Machine-learning estimates, not calculations

Crystal  Functional  Remark  Work of separation [J/m2]
orthorhombic RuB2(110) on top of tetragonal K2MgH4(001)  estimated r²SCAN+rVV10  this method failed a lab check: work of separation  0.76
Fm-3m PrN(100) on P42/mnm TiO2(100)  estimated r²SCAN+rVV10  -  0.9
hexagonal Zr5Al3C(0001) on top of MgCu2-type ScNi2(111)  estimated r²SCAN+rVV10  -  3.97
Pa-3 PdAs2(110) on R3m GeTe(11-20)  estimated r²SCAN+rVV10  this method failed a lab check: work of separation  1.27
tetragonal Ti5Si4(001) on top of hexagonal WN(0001)  estimated r²SCAN+rVV10  -  4.87
CrSi2-type TaGe2(10-10) on top of β-Co(110)  estimated r²SCAN+rVV10  -  4.15
P4/mmm MnPt(110) on I41md NbAs(001)  estimated r²SCAN+rVV10  -  3.97
orthorhombic Mo2C(101) on top of hexagonal Hf2S(0001)  estimated r²SCAN+rVV10  -  5.01
CoAl(110)/Si-terminated CoSi(111) interface  estimated r²SCAN+rVV10  this method has passed no lab check, and failed one on pairs that react  3.74
C11b TaNi2(001) on top of monoclinic Nb2Se(001)  estimated r²SCAN+rVV10  -  2.23
hexagonal NbN(10-12) on top of orthorhombic Mg2SiO4(100)  estimated r²SCAN+rVV10  this method failed a lab check: work of separation  1.9
cubic MgAu(110) on top of orthorhombic BaB2Se6(001)  estimated r²SCAN+rVV10  this method failed a lab check: work of separation  0.54
B2 TmTl(111) on top of orthorhombic Ca2Sn(100)  estimated r²SCAN+rVV10  this method failed a lab check: work of separation  1.47
tetragonal SnO(001) on top of orthorhombic PdS2(001)  estimated r²SCAN+rVV10  -  0.41
3C-Ag(100) on top of Mn5Si3-type Y5Si3(10-10)  estimated r²SCAN+rVV10  -  2.2
orthorhombic PtGeSe(100) on top of pyrite-type PtAs2(100)  estimated r²SCAN+rVV10  -  2.14